## NBr7 [Pnma], (011) surface, from the bulk band edges
ML-r2SCAN+rVV10 results
valence band maximum below the vacuum level: 6.48 eV

## Ba3Nb2O8 [C2/c], (11-1) surface, from the bulk band edges
ML-HSE06 hybrid DFT results
valence band maximum below the vacuum level: 5.58 eV

## triclinic K$_{2}$Se$_{2}$O$_{8}$(001) surface [P-1, #2], from the bulk band edges
ML-r2SCAN meta-GGA results
valence band maximum below the vacuum level: 7.23 eV

## orthorhombic TbSiP$_{3}$(010) surface [Pna2$_{1}$, #33], from the bulk band edges
ML-r2SCAN meta-GGA results
remark: 4f levels left out
valence band maximum below the vacuum level: 5.46 eV

## orthorhombic BaSrHg$_{2}$Te$_{4}$(110) surface [Pmc2$_{1}$, #26], from the bulk band edges
ML-r2SCAN+rVV10 results
valence band maximum below the vacuum level: 5.16 eV

## cubic Ba$_{2}$CdAmO$_{6}$(331) surface [Fm-3m, #225], from the bulk band edges
ML-r2SCAN meta-GGA results
valence band maximum below the vacuum level: 4.74 eV

## rhombohedral ScGaCr$_{2}$O$_{6}$(01-15) surface [R3, #146], from the bulk band edges
ML-HSE06 hybrid DFT results
valence band maximum below the vacuum level: 7.32 eV

## monoclinic Ni$_{2}$PtF$_{8}$(010) surface [C2/m, #12], from the bulk band edges
ML-r2SCAN+U results
valence band maximum below the vacuum level: 8.76 eV

## orthorhombic Tl$_{2}$YbF$_{5}$·H$_{2}$O(110) surface [Cmcm, #63], from the bulk band edges
ML-HSE06 hybrid DFT results
valence band maximum below the vacuum level: 7.33 eV

## K2CaTiO4 [Pmn21], (120) surface, from the bulk band edges
ML-HSE06 hybrid DFT results
valence band maximum below the vacuum level: 5.09 eV

## Sr2YNbO6 [C2/m], (100) surface, from the bulk band edges
ML-HSE06 hybrid DFT results
valence band maximum below the vacuum level: 6.76 eV

## monoclinic Mg$_{2}$NiIr$_{2}$RuO$_{9}$(31-3) surface [Cm, #8], from the bulk band edges
ML-HSE06 hybrid DFT results
valence band maximum below the vacuum level: 5.82 eV

## monoclinic PtSc$_{2}$ZrO$_{6}$(40-1) surface [C2/m, #12], from the bulk band edges
ML-r2SCAN meta-GGA results
valence band maximum below the vacuum level: 5.37 eV

## Sr2CaMoO6 [P4/mbm], (301) surface, from the bulk band edges
ML-r2SCAN meta-GGA results
valence band maximum below the vacuum level: 5.78 eV

## hexagonal copper scandium oxide(10-10) surface [P6$_{3}$/mmc, #194], from the bulk band edges
ML-HSE06 hybrid DFT results
valence band maximum below the vacuum level: 5.76 eV

## NiTiF6 [I4/mcm], (001) surface, from the bulk band edges
ML-r2SCAN+U results
valence band maximum below the vacuum level: 9.67 eV

## tetragonal Be$_{4}$SiP$_{4}$(001) surface [P-42m, #111], from the bulk band edges
ML-r2SCAN meta-GGA results
valence band maximum below the vacuum level: 4.96 eV

## monoclinic Sc$_{2}$Hf$_{2}$O$_{7}$(111) surface [C2/m, #12], from the bulk band edges
ML-HSE06 hybrid DFT results
valence band maximum below the vacuum level: 7.50 eV

## orthorhombic BiCdO$_{2}$F(010) surface [Pnma, #62], from the bulk band edges
ML-r2SCAN+rVV10 results
valence band maximum below the vacuum level: 5.90 eV

## orthorhombic SrCu$_{2}$S$_{2}$(301) surface [Fddd, #70], from the bulk band edges
ML-HSE06 hybrid DFT results
valence band maximum below the vacuum level: 4.59 eV

## monoclinic Sr$_{3}$Ca$_{2}$Si$_{2}$N$_{6}$(11-1) surface [C2/c, #15], from the bulk band edges
ML-HSE06 hybrid DFT results
valence band maximum below the vacuum level: 2.53 eV

## TlCuHfS3 [P-1], (113) surface, from the bulk band edges
ML-HSE06 hybrid DFT results
valence band maximum below the vacuum level: 5.44 eV

## orthorhombic antimony(V) oxide(301) surface [Pnma, #62], from the bulk band edges
ML-HSE06 hybrid DFT results
valence band maximum below the vacuum level: 9.13 eV

## monoclinic NiCoCl$_{4}$(10-3) surface [P2/m, #10], from the bulk band edges
ML-r2SCAN+rVV10 results
valence band maximum below the vacuum level: 7.37 eV